amorphous Ga₁₄Sb₁₂Te₂₉S₄₅ (at.%)
functional: ML-r2SCAN
remark: a learned potential made the glass
static relative permittivity: 23

Pt4GaSi3 (Pmn21)
functional: ML-r2SCAN
intrinsic resistivity at 300 K: 40 μΩ·cm

β-Al₁.₂₅In₀.₂₅Ga₀.₅O₃–β-Al₀.₇₅In₀.₅Ga₀.₇₅O₃ heterointerface (substrate: β-Al₀.₂₅Ga₁.₇₅O₃(2̄01))
functional: an ML model of a dielectric-dependent hybrid + spin-orbit coupling
remark: this method failed a lab check
valence band offset ΔE_v (positive if lower in β-Al₀.₇₅In₀.₅Ga₀.₇₅O₃): -0.4 eV

IrNb₉CaO₁₈ (P3̄m1)
functional: ML-r2SCAN0
static dielectric constant κ: 22

GaInTe2 (R3m), (11-20) surface
functional: ML-r2SCAN
E_surf: 0.4 J m⁻²

SnPt₃Ni (Pnma)
functional: ML-PBEsol
compression modulus: 222 GPa

Au₂Bi/AlN(101̄0) interface
functional: ML-r2SCAN with HSE06 band edges
remark: this method failed a lab check
n-type SBH: 2.9 eV

VBr₂·2H₂O (C2/m)
functional: ML-r2SCAN+U+rVV10
electron band mass: 1.9 m₀